Predictions of a model fitted to DFT for known or invented materials:

| formula | space group | case | theory | remark | result |
|---|---|---|---|---|---|
| amorphous Ta13.7Zr13.1La5.1O68.1 | - | - | ML-r²SCAN+rVV10 | a learned potential made the glass | Young modulus 107 GPa |
| AgZnInSe3 | #8 | - | ML-DFT-r2SCAN | - | isotopically pure average lattice thermal conductivity at 300 K (r2SCAN, BTE) 1.58 W/m·K |
| GaAl3Sb4 | #215 | substitutional lanthanum on the gallium site (La_Ga) | ML-DD-RSH-CAM | further charges may be stable | ε(0/-1) − E_v 1.31 eV |
| BiRuTe | #14 | - | ML-r²SCAN+rVV10, quasi-harmonic to first order | - | r²SCAN orientation-averaged coefficient of linear thermal expansion at 300 K 7.6 ppm/°C |
| RbFe3(SO4)2(OH)6 | R-3m | - | ML-r²SCAN+U | - | effective mass of electrons 6.9 mₑ |
| amorphous Al oxynitride with 23% N | - | - | ML-DFT-r2SCAN | a learned potential made the glass | predicted band gap (tail states included) 3.14 eV |
| Tl4Si3Ge9As3N9 | #156 | - | ML-r²SCAN+rVV10 | without LO-TO splitting | highest-frequency Γ mode without LO–TO splitting 983 cm^-1 |
| Mg2Si2As3N | #5 | arsenic vacancy (V_As), in the growth that favours it most | ML-r²SCAN with HSE06 band edges | further charges may be stable | formation energy (E_F = E_g/2) 2.68 eV |
| BeAl2O4(100) covered by Ru(0001) | - | - | ML-r²SCAN+rVV10 | this method failed a lab check | work of separation 1.72 J/m2 |
| Tm2Cu2Pb | #65 | - | ML-DFT-r2SCAN | 4f levels left out | predicted band gap 0.00 eV |
| Y2GaAg | Amm2 | - | ML-DFT-r2SCAN | - | incompressibility 70 GPa |
| AuZnBi | R-3m | (11-20) surface | ML-r²SCAN+rVV10 | - | work function 4.42 eV |
| Rb3ReO5 | #152 | Rb_Re–Re_Rb double antisite, charge: 0 | ML-DFT-r2SCAN | - | energy cost of swapping two nearby atoms 5.54 eV |
| MgTe(11-20)/BaGeF6(01-12) heterojunction | - | - | ML-r²SCAN+rVV10 with HSE06 band edges | - | valence band discontinuity ΔE_v (positive if higher in MgTe) 5.30 eV |
| LaNiCu | #62 | - | ML-DFT-r2SCAN | - | ħω_p 3.11 eV |
| P2Te2Se | #166 | substitutional nitrogen on the selenium site (N_Se) | ML-r²SCAN+rVV10 with HSE06 band edges | further charges may be stable | ε(0/-1) − E_v 0.00 eV |